Estimates for ideal, clean interfaces

According to estimated r²SCAN+rVV10, Pbcn FeAl3Si2(100) on I4/mmm TaNi2(001) has a work of separation of 3.94 J/m².